Predictions of a model fitted to DFT for known or invented materials (not first-principles results).

Crystal	Space group	Theory	33 component of the elastic stiffness tensor in Voigt notation [GPa]
Y2Sb4Ag3Sn	P-4m2	ML-r2SCAN	92
InScSe$_2$	R3m	ML-r2SCAN	64
trigonal AlInO<sub>6</sub>W	P-31c	ML-r2SCAN	234
NbTa$_4$C$_4$	I4/m	ML-r2SCAN	562
NbY$_6$Sb$_3$Te$_2$	C2/m	ML-r2SCAN+rVV10	108
PdIr$_3$La$_4$	Pm	ML-r2SCAN	116
In$_6$ZrSc$_5$	Immm	ML-r2SCAN	129
Ti5ZrCu4	P4/mmm	ML-r2SCAN	163
FeRu(SO4)2	P-1	ML-r2SCAN	115
Rh$_6$Pt$_3$Co$_{16}$V$_3$	Cm	ML-r2SCAN	336
Ga$_4$NdNaS$_8$	Fddd	ML-r2SCAN	81
PbGaLaS$_4$	P2$_1$	ML-r2SCAN+rVV10 and r2SCAN	68
In$_3$Sr$_2$N$_2$	R3m	ML-r2SCAN	101
Hf4V10Cr15Si6Mo5	P-4m2	ML-r2SCAN	301
AuRu$_2$Sm$_6$	Immm	ML-r2SCAN	90
CuGeSbO$_5$	C2/c	ML-r2SCAN	219
AgRb$_2$AsS$_4$	P$\bar{1}$	ML-r2SCAN+rVV10	38
SrPdCuAl2	P4/nmm	ML-r2SCAN	102
Pt$_7$Ag$_{16}$CoLa$_{40}$	P312	ML-r2SCAN	59
Sn$_8$Ir$_2$W	Immm	ML-r2SCAN	178
GaRu$_2$LaC	Cmcm	ML-r2SCAN	223
MnIn2Se2As2	R3m	ML-r2SCAN+rVV10	70
CdZn$_2$Mg$_3$Te$_3$Se$_3$	P$\bar{1}$	ML-r2SCAN+rVV10	70
Pd$_2$CaBaAs$_2$	P$\bar{3}$m1	ML-r2SCAN+rVV10	94